Machine-learning estimates, not calculations

Q: What does ML-HSE give for the Zn-Te pair (Zn_Al–Te_O) in theta-alumina (remark: shallow levels aren't counted)?
A: The trap level Et − Ev (3+/2+) is 1.1 eV.

Q: What does ML-HSE give for the Fe-Mg pair (Fe_i–Mg_Hf) in polar orthorhombic hafnium oxide (Pca21) (remark: shallow levels aren't counted)?
A: The trap level Et − Ev (2+/+) is 1.3 eV.

Task: estimate the surrogate HSE result for the F-Cl pair (F_i–Cl_i) in β-gallium oxide (C2/m) (remark: shallow levels aren't counted).
Answer: trap level Et − Ev (-/2-) 3.89 eV

Task: estimate the ML-predicted HSE result for Ca on In's site next to Mg on In's site in InGaZnO4 (P2/m) (an ordered alloy) (remark: shallow levels aren't counted).
Answer: trap level Et − Ev (0/-) 0.65 eV